According to ML-r2SCAN with HSE06 band edges, the Ta2Ni/β-Ga2O3(100) contact (remark: this method failed a lab check) has an electron Schottky barrier of 0.19 eV.

At the ML-r2SCAN with HSE06 band edges level, RhSn2 on InGaAs2(110) (remark: this method failed a lab check) shows an electron Schottky barrier of 0.02 eV.